Cu3Ga2CrO6 (P-31c, trigonal) / ML-r2SCAN+U and HSE06 / high-frequency relative permittivity: 5.0
Y2NbO5 (P4/n, tetragonal) / ML-r²SCAN / high-frequency relative permittivity: 4.8